Compound & Space group & Method & Remark & Maximum zone-center phonon frequency (no LO-TO splitting) [1/cm] \\
\hline
CsPb$_{2}$InSe$_{4}$ & Cmmm, #65 & ML-DFT-r2SCAN & without LO-TO splitting & 172 \\
Sr4Ag2O & Imm2 & ML-DFT-r2SCAN & without LO-TO splitting & 291 \\
Fe$_{5}$Si$_{3}$O$_{12}$ & Cc, #9 & ML-r²SCAN+U & without LO-TO splitting & 1008 \\
Ni7GeO12 & C2 & ML-r²SCAN+U & without LO-TO splitting & 682 \\
BaThS$_{4}$ & P2$_{1}$, #4 & ML-DFT-r2SCAN & without LO-TO splitting & 464 \\
NpSiO$_{6}$ & I4/m, #87 & ML-r²SCAN+U & without LO-TO splitting & 1053 \\
NaAgTa$_{2}$O$_{6}$ & C2/m, #12 & ML-DFT-r2SCAN & without LO-TO splitting & 889 \\
Cs$_{2}$Mg$_{3}$Co$_{3}$O$_{12}$ & P$\bar{3}$m1, #164 & ML-DFT-r2SCAN & without LO-TO splitting & 858 \\
MnZn & Pm$\bar{3}$m, #221 & ML-DFT-r2SCAN & without LO-TO splitting & 201 \\
CdTa$_{6}$O$_{16}$ & C2, #5 & ML-r²SCANh & without LO-TO splitting & 964 \\
Nd2MgIrSe6 & P21/c & ML-DFT-r2SCAN & without LO-TO splitting & 266 \\
CsInO$_{2}$ & I$\bar{4}$m2, #119 & ML-r²SCANh & without LO-TO splitting & 622 \\
MnCoF$_{6}$ & R$\bar{3}$, #148 & ML-r²SCAN+U & without LO-TO splitting & 599 \\
Na$_{2}$BaUF$_{8}$ & P1, #1 & ML-r²SCAN+U & without LO-TO splitting & 475 \\
RbSbClF3 & Pbca & ML-r²SCANh & without LO-TO splitting & 574 \\
NbSeO5 & P4/mnc & ML-DFT-r2SCAN & without LO-TO splitting & 970 \\
CdZn$_{3}$O$_{4}$ & Pmn2$_{1}$, #31 & ML-DFT-r2SCAN & without LO-TO splitting & 542 \\
Sc$_{3}$AsS$_{3}$ & P6$_{3}$/m, #176 & ML-r²SCAN+rVV10 & without LO-TO splitting & 369 \\
BaSrCaWO$_{6}$ & F$\bar{4}$3m, #216 & ML-DFT-r2SCAN & without LO-TO splitting & 853 \\
Mg$_{2}$HgZn$_{2}$S$_{5}$ & I$\bar{4}$m2, #119 & ML-r²SCAN+rVV10 & without LO-TO splitting & 396 \\
Cd$_{4}$SSe$_{3}$ & P$\bar{4}$3m, #215 & ML-r²SCAN+rVV10 & without LO-TO splitting & 246 \\
Ca$_{2}$Ti$_{6}$O$_{11}$N$_{2}$ & C2/m, #12 & ML-r²SCANh & without LO-TO splitting & 902 \\
PbFeO$_{2}$ & P$\bar{4}$2$_{1}$m, #113 & ML-DFT-r2SCAN & without LO-TO splitting & 610 \\
Al2SbP & P-4m2 & ML-r²SCAN+rVV10 & without LO-TO splitting & 415 \\
Ti$_{5}$Se$_{3}$ & P4/mmm, #123 & ML-DFT-r2SCAN & without LO-TO splitting & 340 \\
Ra$_{2}$YWO$_{6}$ & P2$_{1}$/c, #14 & ML-r²SCAN+U & without LO-TO splitting & 802 \\
Al$_{8}$Ir$_{6}$Pd$_{4}$Ru$_{3}$ & R$\bar{3}$, #148 & ML-DFT-r2SCAN & without LO-TO splitting & 361 \\
SrMo$_{2}$(NbO$_{4}$)$_{3}$ & P$\bar{1}$, #2 & ML-r²SCAN+U & without LO-TO splitting & 830 \\
Ca$_{2}$V$_{2}$O$_{7}$ & P$\bar{1}$, #2 & ML-DFT-r2SCAN & without LO-TO splitting & 950 \\
Li3Sb & P63/mmc & ML-r²SCAN+rVV10 & without LO-TO splitting & 419 \\
Ba$_{2}$PbZrO$_{6}$ & R$\bar{3}$, #148 & ML-DFT-r2SCAN & without LO-TO splitting & 735 \\
LaBSe$_{3}$ & P2$_{1}$/c, #14 & ML-DFT-r2SCAN & without LO-TO splitting & 715 \\